Estimated by a model fitted to DFT

SiC, C-site Fe with an adjacent C vacancy in charge state +1, 4H / estimated HSE06 / migration energy 4.92 eV
polar orthorhombic HfO2, nearest-neighbour pair of As on the O sublattice and Y occupying one Hf site / surrogate HSE06 / Fermi-level-dependent binding energy at mid-gap -0.21 eV
α-Al2O3, single Nb atom replacing Al in the first coordination shell of an interstitial O atom / ML-HSE06 / binding energy (positive if they attract) (Fermi level at the conduction band's bottom) -0.05 eV
diamond cubic Si, complex of Pd occupying one Si site and Sn occupying one Si site at nearest-neighbour separation / surrogate HSE06 (remark: shallow levels aren't counted) / transition level for +1/0 relative to the VBM 0.36 eV
monoclinic ZrO2, As on the O site paired with a O vacancy in charge state -1 / ML-estimated HSE06 / long-range migration barrier 3.03 eV